compound; symmetry; system; method; remark; result
LaSm₄SN₅; R-3m; -; ML-r²SCAN; -; plasma energy ħω_p 1.93 eV
Mg₃Al₈SiNi₃Rh₉; P1; -; ML-r²SCAN; -; predicted electronic band gap 0.00 eV
Sn₂Ta₂Ga₃; P6/mmm; (20-21) surface; ML-r²SCAN; -; WF 4.32 eV
glassy (P₂O₅)₀.₈(Y₂O₃)₀.₂; -; -; ML-r2SCAN+rVV10; a learned potential made the glass; energy of formation -2.63 eV per atom
hafnium; P6₃/mmc; isolated Nb impurity; ML-r²SCAN; -; enthalpy of solution from the pure element 0.64 eV
LiSr4BiTe3; Pnma; (001) surface, from the bulk band edges; ML-r2SCAN+rVV10; -; E_vac − E_VBM 3.74 eV
glassy (SiO₂)₀.₆₈₃(La₂O₃)₀.₂₂(ZrO₂)₀.₀₉₈; -; -; ML-r2SCAN+rVV10; a learned potential made the glass; tensile modulus 77 GPa
CoTaGa₂Si₂; P4/mmm; -; ML-r²SCAN; -; predicted electronic band gap 0.00 eV